Estimates, from a fitted model

ML-estimated volume per atom [Å³/atom]
C8H4Cl2PN2: 13.3
KNaEuNbO5: 14.8
SmH3NCl3: 16.4
ZnSCl8O8: 21
TbCoSbSe: 21
Ti10H6PdO13: 9.5
CaVZnP2O9: 11.9
Fe3Ge2O14Sr3Ta: 13.6
Ba3Cd2Br2O5: 20
CoH14O12P2: 8.9
AgCN9H7: 9.9
Bi3H11N4O9: 10.6
Rb3In2As2P: 33
Y2Ca3H12O12: 9.7
K2La0.25Ni0.75P2: 27
CsC3F8 (#63): 15.9
CdSnC4H16N4Se3: 12.1
CsLi6Fe2O6F (#62): 12.0
BaSm2NiS5: 23
CsLi6IrO6: 11.0
Rb2HfGe3O9: 15.4
C6H3Te2S: 16.7
Rb12ZrTi8O4: 35
Sn0.98Ge0.02Te: 32